| compound | symmetry | functional | interband ε2 (1 eV) |
|---|---|---|---|
| trigonal Sn3Ga2V6Ti3Mg3 | P3m1 | ML-r2SCAN meta-GGA | 24.6 |
| YMgZnIn | F-43m | ML-r2SCAN meta-GGA | 36.6 |
| Ba2RhLaIn4 | C2/c | ML-r2SCAN meta-GGA | 27.4 |
| orthorhombic Y3NP2 | Pnma | ML-r2SCAN meta-GGA | 4.25 |
| rhombohedral HgHf2As | R-3m | ML-r2SCAN meta-GGA | 25.4 |
| trigonal SnTaScC | P-3m1 | ML-r2SCAN meta-GGA | 30.4 |
| tetragonal ordered Mg1.5Zn0.5Au | P4/mmm | ML-r2SCAN meta-GGA | 47.5 |
| tetragonal Ga6Zn11Mn3Ba3 | P-4m2 | ML-r2SCAN meta-GGA | 38.6 |
| tetragonal La3Ti2Ga9Si3Rh6 | P4/nmm | ML-r2SCAN meta-GGA | 35.1 |
| tetragonal SnBi4Y5 | P4/mmm | ML-r2SCAN meta-GGA | 15.5 |
| orthorhombic SnRu2Dy2 | Immm | ML-r2SCAN meta-GGA | 30.6 |
| Pd5Al6 | Immm | ML-r2SCAN meta-GGA | 31.9 |